Ir6H4N2O4 (P2_1/c, no. 14)
functional: ML-r2SCAN+SOC
coefficient α of the linear-in-k spin splitting in the conduction band: 0.0000 eV Å

LiIBr4 (C2/c, no. 15)
functional: ML-r2SCAN+SOC
coefficient α of the linear-in-k spin splitting in the conduction band: 0.0000 eV Å

sodium zirconium oxide (Na4Zr5O12) (P-3m1, no. 164)
functional: ML-r2SCAN+SOC
coefficient α of the linear-in-k spin splitting in the conduction band: 0.0000 eV Å

N2H2O4 (Pbca, no. 61)
functional: ML-r2SCAN+SOC
coefficient α of the linear-in-k spin splitting in the conduction band: 0.0000 eV Å

BH8GaSe (C2/c)
functional: ML-r2SCAN+SOC
coefficient α of the linear-in-k spin splitting in the conduction band: 0.0000 eV Å

sodium aluminum molybdate (C2/c, no. 15)
functional: ML-r2SCAN+SOC
coefficient α of the linear-in-k spin splitting in the conduction band: 0.0000 eV Å

potassium cerium selenide (K2CeSe3) (C2/m, no. 12)
functional: ML-r2SCAN+SOC
coefficient α of the linear-in-k spin splitting in the conduction band: 0.0000 eV Å

cesium thallium osmium oxide (Cs2Tl2OsO6) (C2/m, no. 12)
functional: ML-r2SCAN+SOC
coefficient α of the linear-in-k spin splitting in the conduction band: 0.0000 eV Å